compound; space group; functional; remark; result
a-HfO2-SiO2-Ta2O5-TiO2 (molar ratio 67.7:16.1:7.5:8.6); -; ML-r²SCAN+rVV10; a learned potential made the glass; mean cationic coordination number ⟨CN⟩ 5.84
SrMgScCu3Pd8; Pnma; ML-r²SCAN; -; unscreened Drude plasma energy 3.63 eV
amorphous Ti35Hf30Zr23Al12 oxide; -; ML-r²SCAN+rVV10; a learned potential made the glass; mean cationic coordination number ⟨CN⟩ 6.00
monoclinic O5 Sc2 Si1; C2/c; ML-HSE06, of the electrons alone, at long wavelengths; -; optical birefringence 0.035